{"compound": "CaAgCuF6", "space_group": "P-1", "system": "at 300 K", "method": "ML-r²SCAN+U", "median free path (heat carriers) [nm]": 8.5}